Machine-learning estimates, not calculations

ordered Hf0.5Zr0.5O2 (#7), (O_Hf–N_O) defect complex, an ordered alloy; ML-predicted hybrid DFT (HSE06) (remark: shallow levels aren't counted); (5+/3+) charge transition level above the VBM: 1.25 eV
sapphire (Al2O3), (Si_Al–As_Al) defect complex; ML-hybrid DFT (HSE06) (remark: shallow levels aren't counted); (3+/2+) charge transition level above the VBM: 3.27 eV
m-HfO2, (Ti_Hf–B_Hf) defect complex; surrogate hybrid DFT (HSE06) (remark: shallow levels aren't counted); (0/1-) charge transition level above the VBM: 0.99 eV
diamond cubic Si, (Ni_i–N_i) defect complex; ML-hybrid DFT (HSE06) (remark: shallow levels aren't counted); (1+/0) charge transition level above the VBM: 0.5 eV
α-quartz SiO2 (P3221), interstitial F next to interstitial N; estimated hybrid DFT (HSE06) (remark: shallow levels aren't counted); (1-/2-) charge transition level above the VBM: 4.99 eV
4H-SiC (P63mc), Ag on C's site next to Ga on Si's site; ML-predicted hybrid DFT (HSE06) (remark: shallow levels aren't counted); (1+/0) charge transition level above the VBM: 0.93 eV